Machine-learning estimates, not calculations

estimated r2SCAN+rVV10 predicts that Ho(0001) deposited on AcH2(111) has a work of separation of 1.7 J/m².

estimated r2SCAN+rVV10 predicts that Ca(100) deposited on Nb3Se4(10-10) has a work of separation of 1.53 J/m².

estimated r2SCAN+rVV10 predicts that InGaO3(0001) deposited on SrZnO2(100) has a work of separation of 1.45 J/m².

estimated r2SCAN+rVV10 gives hexagonal Co(10-10) deposited on Ba2ZrO4(001) (remark: this method failed a lab check: work of separation) a work of separation of 1.38 J/m².